| Formula | Space group | Case | Method | Remark | Result |
|---|---|---|---|---|---|
| As dissolved in Co at 750 K | - | - | ML-r2SCAN | - | ΔG$_{seg}$ at grain boundaries -0.56 eV |
| amorphous Ge68Ta29Al3 oxynitride with 31% N | - | - | an ML model of a learned potential | - | ρ 5.07 g cm⁻³ |
| Ge1 Hf1 S4 | I$\bar{4}$ | (100) face | ML-r2SCAN | - | specific surface energy 0.24 J m⁻² |
| a-P$_{0.8}$Al$_{0.2}$O$_{2.3}$/1L-MoSe$_{2}$ | - | - | ML-r2SCAN with hybrid band edges | a learned potential made the glass; this method failed a lab check | conduction band offset (CBO, P$_{0.8}$Al$_{0.2}$O$_{2.3}$ relative to MoSe$_{2}$) 2.32 eV |